* Gd$_2$MgHfO$_6$ (space group P2$_1$/m, monoclinic): ML-r2SCAN conduction-band effective mass 5 m₀